ML estimates for real and hypothetical materials (not simulated directly):

Compound & Space group & Case & Theory & Surface energy [J/m2] \\
\hline
YTaRhIrSb2 & I212121 & (100) surface & ML-DFT (r2SCAN) & 1.67 \\